TaRu3N (1 1 0) [Pm-3m, no. 221] by ML-r²SCAN -> work function 4.31 eV
Sc5Se2 (1 0 0) [Fmmm, no. 69] by ML-r²SCAN+rVV10 -> work function 3.34 eV
BaCaSn (11-21) [P-62m, no. 189] by ML-r²SCAN -> work function 2.74 eV
CsPr4Ge3 [I4/mcm], (112) surface by ML-r²SCAN+rVV10 -> work function 2.34 eV